Estimated by a model fitted to DFT

crystal; symmetry; case; functional; remark; result
monoclinic HfO2; P21/c; single Na atom replacing Hf immediately neighbouring C occupying one Hf site; estimated HSE06; shallow levels aren't counted; transition level above valence band (-3/-5) 4.93 eV
α-Al2O3; R-3c; P_O-Sn_Al pair; ML-HSE06; shallow levels aren't counted; ε(+4/+3) − E_V 1.45 eV
4H-SiC; P63mc; Sn occupying one C site paired with the B_Si substitutional defect at nearest-neighbour distance; ML-estimated HSE06; shallow levels aren't counted; ε(+1/0) referenced to the valence band edge 0.95 eV